Surrogate-model predictions

Compound & Theory & Remark & Ideal work of separation (W$_{sep}$) [J/m2] \\
\hline
Yb(111)/Nb$_{5}$Si$_{3}$(110) interface & ML-r2SCAN+rVV10 & - & 2.42 \\
cubic TaN(100)/cubic ZrO$_{2}$(111) interface & ML-r2SCAN+rVV10 & this method failed a lab check: work of separation & 1.74 \\